According to ML-r²SCAN+rVV10, P63/mmc AgCoO2(10-10) on P63/mmc MoSe2(0001) (remark: this method failed a lab check) has a work per unit area to separate the interface into two free surfaces of 0.44 J/m2.
At the ML-r2SCAN meta-GGA level, monoclinic La₂AlCrS₆ (space group P2₁/c, monoclinic) shows an effective mass of electrons of 1.15 m_0.
According to ML-r2SCAN meta-GGA, FeCoMg (space group I4mm) has a bulk modulus B_0 of 107 GPa.
According to ML-r2SCAN meta-GGA, trigonal TlSc₂PS₂ (space group P3̄m1, trigonal) (at 300 K) has an isotope-pure lattice thermal conductivity (LTC) of 2.75 W/m·K.